Predictions of a model fitted to DFT for materials that may not exist (not simulated directly):

Ni14ZnAl (space group Amm2), (100) surface by ML-RPBE -> adsorption energy of atomic hydrogen at the GGA-RPBE level -0.52 eV
SrFe4Si2Ni4Ir(001) surface (space group Amm2) by ML-DFT-r2SCAN -> energy of adsorption of HCOO (r²SCAN meta-GGA) -3.20 eV
AlGe (space group Cmc21), (010) surface by ML-BEEF-vdW, on RPBE's structures -> O adsorption energy (BEEF-vdW) -0.91 eV
RbVO9S2(011) surface (space group P2_12_12_1) by ML-RPBE -> adsorption energy of atomic hydrogen at the GGA-RPBE level -1.15 eV
NbRh3Zn2 (space group P-3m1), (0001) surface by an ML model of the study of adsorption in HSE06 (starting from r2SCAN's structures) -> adsorption energy E_ads of H at the HSE06 level -0.39 eV
CeLa3N4(210) surface (space group Pm-3m) by ML-DFT-r2SCAN -> energy of adsorption of NH3 (r²SCAN meta-GGA) -0.78 eV
NiSrO3(10-10) surface (space group P6_3/mmc) by an ML model of the study of adsorption in HSE06 (starting from r2SCAN's structures) -> HSE06 adsorption energy of NH3 -0.79 eV
L21 SnCuNi2(110) surface by an ML model of the study of adsorption in HSE06+D4 (starting from r2SCAN's structures) -> OH adsorption energy (HSE06+D4) 0.04 eV
Co4Ta2AlMg(10-10) surface (space group P-3m1) by ML-RPBE -> adsorption energy of atomic hydrogen at the GGA-RPBE level -0.72 eV
Sn4Ag2CdSe8S(20-3) surface (space group P2_1) by ML-RPBE -> *CO adsorption energy ΔE from RPBE -0.14 eV
CoO3 (space group P6322), (11-20) surface by ML-DFT-r2SCAN -> energy of adsorption of NH3 (r²SCAN meta-GGA) -1.33 eV
Al8TiC7(010) surface (space group Cmcm) by ML-RPBE -> adsorption energy of atomic oxygen at the GGA-RPBE level -0.07 eV
AlIrZr(010) surface (space group Amm2) by ML-DFT-r2SCAN -> ΔE_H* (r2SCAN) -0.93 eV
UNi3Ge2As2Au (space group P21/m), (012) surface by ML-RPBE -> adsorption energy of atomic hydrogen at the GGA-RPBE level -0.12 eV
CoRhSi(001) surface (space group P4/nmm) by ML-DFT-r2SCAN -> ΔE_H* (r2SCAN) -0.26 eV
Ru3Si(10-10) surface (space group P6_3/mmc) by ML-DFT-r2SCAN -> ΔE_N* (r2SCAN) -0.57 eV
AlMn2Y(01-12) surface (space group R-3m) by ML-DFT-r2SCAN -> energy of adsorption of H2O (r²SCAN meta-GGA) -0.97 eV
ScSi(110) surface (space group Pm-3m) by ML-RPBE -> adsorption energy of atomic sulfur at the GGA-RPBE level -2.17 eV
Sc6MoO12 (space group R-3), (0001) surface by ML-BEEF-vdW, on RPBE's structures -> E_ads of CO (BEEF-vdW) -0.24 eV
Pt2AlSi (space group Pmn21), (150) surface by an ML model of the study of adsorption in HSE06+D4 (starting from r2SCAN's structures) -> CO adsorption energy (HSE06+D4) -1.11 eV
AgTe32Mo24Pb3(0001) surface (space group P-3m1) by ML-RPBE -> adsorption energy of atomic oxygen at the GGA-RPBE level 1.16 eV
Zr5Ge3N(11-22) surface (space group P6_3/mcm) by an ML model of the study of adsorption in HSE06 (starting from r2SCAN's structures) -> HSE06 adsorption energy of CO -2.43 eV
Ru5Rh7 (space group Cm), (31-3) surface by ML-BEEF-vdW, on RPBE's structures -> S adsorption energy (BEEF-vdW) -2.35 eV
Cu2IrZr(010) surface (space group Cmcm) by ML-DFT-r2SCAN -> ΔE_N* (r2SCAN) -0.57 eV
Ta2RuAlO8(110) surface (space group P-42_1m) by ML-RPBE -> adsorption energy of atomic hydrogen at the GGA-RPBE level -1.01 eV
HfNbNi2 (space group R3m), (01-18) surface by ML-DFT-r2SCAN -> ΔE_H* (r2SCAN) -1.06 eV
Au2Pd3Ag4In2(10-2) surface (space group P2_1/m) by ML-RPBE -> adsorption energy of atomic hydrogen at the GGA-RPBE level -0.01 eV
Ni5As6(131) surface (space group Cmmm) by an ML model of the study of adsorption in HSE06+D4 (starting from r2SCAN's structures) -> energy of adsorption of hydrogen from D4-corrected HSE06 -0.14 eV
DyAu2P2 (space group I4/mmm), (103) surface by ML-RPBE -> adsorption energy of atomic hydrogen at the GGA-RPBE level 0.04 eV
CoNSe(001) surface (space group C2/m) by ML-RPBE -> adsorption energy of atomic hydrogen at the GGA-RPBE level 0.39 eV
Sn2Ga2VSb(0001) surface (space group R-3) by ML-BEEF-vdW, on RPBE's structures -> H adsorption energy (BEEF-vdW) 0.27 eV
Ti5ZnGa3 (space group P63/mcm), (11-22) surface by ML-RPBE -> adsorption energy of atomic hydrogen at the GGA-RPBE level -1.03 eV